Task: estimate the ML-r2SCAN with HSE06's shift result for glassy Hf–Sc–Ge–O–N (26.4 at.% Hf, 7.9 at.% Sc, 5.1 at.% Ge, 32.1 at.% O and 28.5 at.% N) (remark: a learned potential made the glass; this method failed a lab check).
Answer: predicted Tauc gap 3.34 eV

Q: What does ML-DFT (r2SCAN) give for the sodium platinum zinc germanide NaPt28Zn22Ge5 (C2/m, #12)?
A: The predicted band gap is 0.00 eV.

Q: What does ML-DFT (r2SCAN) give for intermetallic Ni2InY (001) (P4/mmm, #123)?
A: The surface energy is 1.47 J/m2.

Q: What does ML-r2SCAN and r2SCAN+rVV10 give for Ba3S2Te (P-3m1, #164)?
A: The electronic permittivity is 4.82.

Task: estimate the ML-HSE06 + spin-orbit coupling result for the GaAs0.0625P0.8125Sb0.125/AlP interface, coherently strained to (001)-oriented In0.0625Ga0.9375As (remark: this method failed a lab check).
Answer: electron barrier from the first layer into the second -0.46 eV

Q: What does ML-DFT (r2SCAN) give for glassy Si–Ta–Y–O (14.8 at.% Si, 13.6 at.% Ta, 3.2 at.% Y and 68.4 at.% O) (remark: a learned potential made the glass)?
A: The formation energy is -3.01 eV/atom.

Task: estimate the ML-DD-RSH-CAM result for Ge-site Al (Al(Ge)) in chalcopyrite GeMgP2 (remark: further charges may be stable).
Answer: transition level above valence band (0/-1) 0.13 eV

Q: What does ML-r2SCAN on a learned potential's paths give for Zn migration by the interstitial mechanism in BiZn2O2(WO4) (Pnma) (charge: 2, path: the easiest)?
A: The migration barrier is 0.49 eV.